Rough figures, taken from calculations and perturbed at random.

Property: E_form(vacancy); system: V_Ag-mediated Nb_Ag diffusion in elemental silver (#225, fcc); approximate r2SCAN meta-GGA value: about 0.6 eV.
Method: approximate HSE06 hybrid DFT; property: solute segregation energy ΔE_seg referenced to a bulk-like site in Si; structure: S in place of Ge or Si at the interface of Ge on Si(001) (1.69×10¹⁴ per cm²); value: about 0.05 eV.
For reference, the approximate PBE0 trap level E_t − E_v (3-/2-) for a pair made of P incorporated on the Si sublattice and a Si antisite on the N site in β-silicon nitride (remark: P_Si–Si_N(-2) can rearrange into a lower defect; some electrons of P_Si–Si_N(-3) may be the host's own; P_Si–Si_N can rearrange into a lower defect) is 6.0 eV.
Within the approximate r2SCAN+rVV10 with HSE06 band edges approximation, the conduction band step from InGaSb2 to SrSnO3 for orthorhombic SrSnO3(001) grown on tetragonal InGaSb2(100) [zincblende (110)] takes the value 0.06 eV.
